Machine-learning estimates, not calculations

formula & theory & work of separation [J/m²] \\
\hline
P-3m1 CaO2H2(0001) on P-3m1 BaMg2Sb2(0001) & ML-r2SCAN+rVV10 & 0.57 \\